Surrogate-model predictions

{"compound": "Im-3m K(110) on I-42m NiSi3P4(102)", "method": "estimated r2SCAN+rVV10", "remark": "this method failed a lab check: work of separation", "interface separation energy [J m-2]": 1.2}
{"compound": "niobium nitride (10-10) [P-6m2] grown on sodium (100) [Im-3m]", "method": "estimated r2SCAN+rVV10", "interface separation energy [J m-2]": 1.27}
{"compound": "silver (110) [Fm-3m] grown on LiRhO2 (10-14) [R-3m]", "method": "estimated r2SCAN+rVV10", "remark": "this method failed a lab check: work of separation", "interface separation energy [J m-2]": 1.45}
{"compound": "TiIr3 (100) [Pm-3m] grown on KGa3 (112) [I-4m2]", "method": "estimated r2SCAN+rVV10", "remark": "this method failed a lab check: work of separation", "interface separation energy [J m-2]": 3.6}
{"compound": "platinum(II) sulfide (110) [P42/mmc] grown on Cu2CdSiS4 (110) [Pmn21]", "method": "estimated r2SCAN+rVV10", "interface separation energy [J m-2]": 0.88}
{"compound": "rubidium selenide (110) [Fm-3m] grown on copper germanium selenide (010) [Cc]", "method": "estimated r2SCAN+rVV10", "interface separation energy [J m-2]": 0.64}
{"compound": "TbHg (100) [Pm-3m] grown on silver bromide (100) [Fm-3m]", "method": "estimated r2SCAN+rVV10", "remark": "this method failed a lab check: work of separation", "interface separation energy [J m-2]": 2.17}
{"compound": "P63/mmc SrIn2P2(0001) on P-3m1 MgO2H2(0001)", "method": "estimated r2SCAN+rVV10", "interface separation energy [J m-2]": 0.27}
{"compound": "magnesium (0001) on monoclinic tungsten trioxide-structured tungsten trioxide (001)", "method": "estimated r2SCAN+rVV10", "remark": "this method failed a lab check: a work of adhesion's change between two substrates", "work of interfacial separation per unit area [J m-2]": 1.91}
{"compound": "Pm-3m YbHg(110) on Fd-3m Ca2Nb2O7(110)", "method": "estimated r2SCAN+rVV10", "remark": "this method failed a lab check: work of separation", "interface separation energy [J m-2]": 1.41}
{"compound": "strontium titanate (110) [Pm-3m] grown on molybdenum disulfide (0001) [P63/mmc]", "method": "estimated r2SCAN+rVV10", "interface separation energy [J m-2]": 0.32}
{"compound": "holmium monosulfide (100) [Fm-3m] grown on bismuth sulfide (100) [Pnma]", "method": "estimated r2SCAN+rVV10", "remark": "this method failed a lab check: work of separation", "interface separation energy [J m-2]": 1.12}
{"compound": "lanthanum oxytelluride (101) [I4/mmm] grown on platinum(II) sulfide (100) [P42/mmc]", "method": "estimated r2SCAN+rVV10", "interface separation energy [J m-2]": 1.59}
{"compound": "bismuth vanadate (110) [C2/c] grown on strontium disulfide (100) [I4/mcm]", "method": "estimated r2SCAN+rVV10", "interface separation energy [J m-2]": 0.93}
{"compound": "P63/mmc Tb(10-10) on Fm-3m RbI(100)", "method": "estimated r2SCAN+rVV10", "remark": "this method failed a lab check: work of separation", "interface separation energy [J m-2]": 0.25}
{"compound": "CoSn (10-10) [P6/mmm] grown on discandium carbide (0001) [P-3m1]", "method": "estimated r2SCAN+rVV10", "interface separation energy [J m-2]": 2.94}
{"compound": "lanthanum (111) on CuAl2-structured dimolybdenum boride (101)", "method": "estimated r2SCAN+rVV10", "remark": "this method has passed no lab check, and failed one on pairs that react", "work of interfacial separation per unit area [J m-2]": 3.21}
{"compound": "AgMg (110) on titanium disilicide (111) (C54 type)", "method": "estimated r2SCAN+rVV10", "remark": "this method has passed no lab check, and failed one on pairs that react", "work of interfacial separation per unit area [J m-2]": 1.61}
{"compound": "calcium (001) on matlockite-structured lanthanum oxychloride (001)", "method": "estimated r2SCAN+rVV10", "remark": "this method failed a lab check: a work of adhesion's change between two substrates", "work of interfacial separation per unit area [J m-2]": 0.45}
{"compound": "Fm-3m HoAs(100) on Pnma CaZrO3(010)", "method": "estimated r2SCAN+rVV10", "remark": "this method failed a lab check: work of separation", "interface separation energy [J m-2]": 1.77}
{"compound": "NbRh3 (110) [Pm-3m] grown on barium stannate (100) [Pm-3m]", "method": "estimated r2SCAN+rVV10", "remark": "this method failed a lab check: work of separation", "interface separation energy [J m-2]": 2.53}
{"compound": "P6/mmm BaAg5(0001) on Fd-3m ZnAl2O4(111)", "method": "estimated r2SCAN+rVV10", "remark": "this method failed a lab check: work of separation", "interface separation energy [J m-2]": 2.47}
{"compound": "lithium selenide (110) [Fm-3m] grown on KErS2 (10-14) [R-3m]", "method": "estimated r2SCAN+rVV10", "interface separation energy [J m-2]": 0.6}
{"compound": "platinum manganese (001) [P4/mmm] grown on YCo5 (10-10) [P6/mmm]", "method": "estimated r2SCAN+rVV10", "interface separation energy [J m-2]": 4.34}